Task: estimate the ML-r2SCAN result for the (102) surface of PtScS6 in P4/mmm.
Answer: work function Φ 5.55 eV

Q: What does ML-r2SCAN give for triclinic Y₂Ti₂In₄Ag₃Sn in P1, triclinic?
A: The bulk modulus is 83 GPa.

Task: estimate the ML-r2SCAN with HSE06 band edges result for a Ni contact on Ge(100) (remark: this method failed a lab check).
Answer: electron barrier height 0.59 eV

Q: What does ML-r2SCAN give for monoclinic TlCr₃V₂S₈ in Cm, monoclinic?
A: The total (electronic + ionic) dielectric constant is 19.7.

Q: What does ML-r2SCAN give for Y2AlRuGa3Ge2 in P3m1?
A: The predicted band gap is 0.00 eV.

Task: estimate the ML-r2SCAN+U result for rhombohedral FePO₃ in R-3, rhombohedral (remark: without LO-TO splitting).
Answer: highest phonon wavenumber at q = 0 (without LO–TO splitting) 1095 cm^-1

Q: What does ML-r2SCAN+rVV10 give for melt-quenched amorphous La₂₂Te₄Se₅₄Ga₂₀ (remark: a learned potential made the glass)?
A: The modulus of elasticity in tension is 39.4 GPa.

Task: estimate the ML-r2SCAN result for rhombohedral CaNi₂Pd in R-3m, rhombohedral.
Answer: modulus of rigidity (G) 48.4 GPa

Task: estimate the ML-r2SCAN+rVV10 result for single-layer h-BN in contact with AuAl₂(111).
Answer: unrelaxed work of adhesion 0.30 J/m²

Q: What does ML-r2SCAN give for La2Zn10Ag5Te5Au2 in I-42m?
A: The formation energy is -0.42 eV atom⁻¹.

Task: estimate the ML-r2SCAN result for tetragonal K₂TlBi₂F₁₀ in P4/m, tetragonal (remark: without LO-TO splitting).
Answer: highest phonon wavenumber at q = 0 (without LO–TO splitting) 434 cm^-1

Q: What does ML-r2SCAN give for tetragonal CoOsAl₃ in I4mm, tetragonal?
A: The modulus of rigidity (G) is 118 GPa.

Q: What does ML-r2SCAN give for orthorhombic CaLu₂HfSe₆ in Cmcm, orthorhombic?
A: The electronic contribution to the dielectric constant from r2SCAN is 6.82.

Task: estimate the ML-r2SCAN+rVV10 result for triclinic FrAs₂Te₄ in P1, triclinic.
Answer: predicted band gap 0.87 eV

Task: estimate the ML-r2SCAN on a learned potential's paths result for O migration by the vacancy mechanism in Sr2ZnO3 in Immm (charge: -2, path: the easiest).
Answer: migration energy 0.72 eV

Q: What does an ML model of the study of adsorption in HSE06+D4 (starting from r2SCAN's structures) give for the (122) face of triclinic C₁₀H₆N₆O₃ in P-1, triclinic?
A: The E_ads(F) from HSE06+D4 is 0.91 eV.

Q: What does ML-r2SCAN give for the (112) surface of TaCu3 in Cmmm?
A: The work function Φ is 4.60 eV.

Task: estimate the ML-DD-RSH-CAM result for a Va_Al center in orthorhombic Na₂AlNbO₅ in Ima2, orthorhombic (remark: further charges may be stable).
Answer: transition level ε(+1/0) measured from the VBM 2.28 eV

Q: What does ML-r2SCAN give for a dilute Sn solute in hexagonal Ba (barium metal) in P6₃/mmc, hexagonal?
A: The enthalpy of solution from the pure element is -1.37 eV.

Q: What does ML-r2SCAN+rVV10 give for melt-quenched amorphous 59SiO₂–15.6Sc₂O₃–25.4MgO (mol%) (remark: a learned potential made the glass)?
A: The modulus of elasticity in tension is 93 GPa.

Task: estimate the ML model of a dielectric-dependent hybrid with spin–orbit coupling result for the CaSnO₃/KTaₓNb₁₋ₓO₃ (x = 0.25) interface on SrZr₀.₂₅Sn₀.₇₅O₃(001) (remark: this method failed a lab check).
Answer: conduction band offset ΔEc (positive if lower in CaSnO₃) -0.86 eV

Task: estimate the ML-r2SCAN result for a PtSi contact on GaN(000-1).
Answer: interfacial energy 1.09 J/m²

Task: estimate the ML-HSE06 result for a Va_P center in monoclinic ordered CdSnAs₁.₅P₀.₅ in C2, monoclinic (remark: further charges may be stable).
Answer: transition level ε(0/-1) measured from the VBM 0.46 eV

Q: What does ML-r2SCAN with hybrid band edges give for an amorphous Si₀.₈Sc₀.₂O₁.₃₈N₀.₃₅/GaN stack (remark: a learned potential made the glass; this method failed a lab check)?
A: The electron tunneling barrier is 3.21 eV.

Task: estimate the ML-r2SCAN+rVV10 result for bilayer VAgP₂S₆ (remark: this method failed a lab check).
Answer: energy per unit area required to separate the layers 0.249 J/m²

Task: estimate the ML-r2SCAN+rVV10 result for amorphous Ta55Ti21Nb18Mn6 oxide (remark: a learned potential made the glass).
Answer: modulus of elasticity in tension 88 GPa

Task: estimate the ML model of a dielectric-dependent hybrid with spin–orbit coupling result for the β-AlₓIn₁₋ₓGaO₃ (x = 0.5)/β-AlInₓGa₁₋ₓO₃ (x = 0.25) interface on β-Al₀.₅Ga₁.₅O₃(010) (remark: this method failed a lab check).
Answer: conduction band offset ΔEc (positive if lower in β-Al₀.₅In₀.₅GaO₃) 0.79 eV

Task: estimate the ML-HSE06 result for triclinic SiPO₃N in P1, triclinic.
Answer: predicted band gap 7.01 eV

Q: What does ML-r2SCAN+rVV10 on a learned potential's paths give for P hopping between interstitial positions in tetragonal Ra₂P in I4/mmm, tetragonal (path: the easiest)?
A: The migration energy is 0.62 eV.

Task: estimate the ML-r2SCAN result for a stack with a mixed oxide of niobium (50%) and yttrium (50%) between amorphous SiO₂ and amorphous HfO₂ (remark: a learned potential made the glass; this method failed a lab check; the HfO2 is largely crystalline).
Answer: Vt shift -0.198 V

Q: What does ML-r2SCAN give for the (10-17) face of rhombohedral Cs₄MgCa₂ in R-3m, rhombohedral?
A: The surface energy σ is 0.13 J/m².

Task: estimate the ML-HSE06 result for trigonal Ge₂RuTa₂WO₁₂ in P3, trigonal.
Answer: total (electronic + ionic) dielectric constant 28.3